Values estimated by a neural network (not first-principles results).

crystal & space group & functional & estimated energy band gap [eV] \\
\hline
Cr2Ti3N5 & R-3m & ML-r2SCAN+U & 0.00 \\